Estimates for ideal, clean interfaces

[surrogate r2SCAN+rVV10] P4/mmm Ba2Nb5O9(001) on R-3m PdCoO2(0001): work of separation W_sep = 3.57 J/m²
[surrogate r2SCAN+rVV10] film of L21 Co2FeAl (111) on TiO2 (101) (P4_2/mnm) (remark: this method failed a lab check: work of separation): work of separation W_sep = 1.92 J/m²
[surrogate r2SCAN+rVV10] RuAl (110)/CaTiO3 (001) interface (remark: this method failed a lab check: a work of adhesion's change between two substrates): work of separation W_sep = 1.48 J/m²
[surrogate r2SCAN+rVV10] film of bcc V (100) on tetragonal TiH2 (112): work of separation W_sep = 3.68 J/m²
[surrogate r2SCAN+rVV10] P6/mmm YGa2(0001) on P-3m1 SrMg2Sb2(0001) (remark: this method failed a lab check: work of separation): work of separation W_sep = 1.36 J/m²
[surrogate r2SCAN+rVV10] film of cubic Co2MnSi (111) on cubic K2PtCl6 (111) (remark: this method failed a lab check: work of separation): work of separation W_sep = 1.31 J/m²
[surrogate r2SCAN+rVV10] film of hexagonal Cr2AlC (10-10) on cubic ScAl3 (110): work of separation W_sep = 2.36 J/m²
[surrogate r2SCAN+rVV10] Fm-3m Al(110) on Pn-3m Cu2O(110) (remark: this method failed a lab check: work of separation): work of separation W_sep = 2.55 J/m²
[surrogate r2SCAN+rVV10] film of tetragonal Ba2HfS4 (110) on trigonal SrMg2As2 (10-11): work of separation W_sep = 0.75 J/m²
[surrogate r2SCAN+rVV10] film of cubic GaN (110) on cubic PbSe (100): work of separation W_sep = 0.7 J/m²
[surrogate r2SCAN+rVV10] film of rhombohedral RbLuS2 (0001) on 4H-CdBr2 (0001): work of separation W_sep = 0.24 J/m²
[surrogate r2SCAN+rVV10] film of CsCl-type PrHg (110) on orthorhombic Y4C5 (010): work of separation W_sep = 2.05 J/m²